Estimates, from a fitted model

For each compound: ML-estimated thermal conductivity [W/(m K)]; ML-estimated highest phonon frequency [cm⁻¹]; ML-estimated formation enthalpy [eV/at.]
Ga0.94Cl0.06N, 32.6 737 -0.72
Cu0.999La0.001F2.001, 3.90 556 -1.88
La4OsSe2O6, 2.52 598 -2.94
Ga2BiF9, 1.57 625 -2.70
Dy2ZnSe4, 1.86 230 -1.74
Cd0.62Sr0.38F2, 2.00 367 -3.08
CeCo4P12, 13.2 483 -0.64
KBiTe2, 0.78 132 -0.61